# A fitted model's guesses for possibly hypothetical materials (not calculations)

At the ML-DFT-r2SCAN level, dilute-limit Nb incorporation in yttrium in I4/mmm, #139 shows a heat of solution from its element of 1.13 eV.
At the ML-DFT-r2SCAN level, dilute-limit Pd incorporation in copper in Fm-3m, #225 shows a heat of solution from its element of -0.33 eV.